Estimates, from a fitted model

For each compound: ML-estimated bulk modulus B [GPa]; ML-estimated melting point [kelvin]; ML-estimated Debye temperature [K]; ML-estimated enthalpy of formation from the elements [eV/atom]
Zn3GeWO8 is 110, 1475, 382, -2.0
Rb3Sm3BiSbS9 is 35.5, 1328, 213, -1.5
Au0.11Pd0.89Te2 is 62, 988, 207, -0.28
CoPO3 is 89, 1319, 486, -2.0
MoCl2O2 is 18.8, 543, 216, -1.5
Sr2C (space group R-3m) is 30.6, 1332, 205, -0.02
Au0.6Pd0.4Te2 is 49.7, 932, 181, -0.15
Tl2BeO2 is 32.5, 1005, 173, -1.5
CsH7N4O10 is 13.3, 369, 226, -0.56
SnPd6 is 174, 1520, 266, -0.31
Zn2SiS4 is 60, 1435, 340, -1.0
V3Fe is 201, 1729, 514, -0.14
Na2Ta8Cd6O27 is 171, 1661, 401, -2.6
Dy2Ge4CN6 is 118, 1521, 437, -0.66
MnGaO3 is 201, 1754, 553, -2.1
CsGa5Te8 (space group C2/m) is 22.4, 1058, 165, -0.59